Calculated results with some random noise added

approximate HSE06 predicts that substitutional Si on the Al site directly beside the N vacancy in wurtzite AlN has a +1/0 level, VBM-referenced of 3.85 eV.
approximate HSE06 predicts that a single Sc atom replacing Hf adjacent to one F atom in an interstitial position in monoclinic HfO2 (P21/c) (remark: the host may rearrange around Sc_Hf–F_i(-1); Sc_Hf–F_i can rearrange into a lower defect; the host may rearrange around F_i(0); F_i can rearrange into a lower defect) has a binding energy of the pair in charge state -1 of 0.01 eV.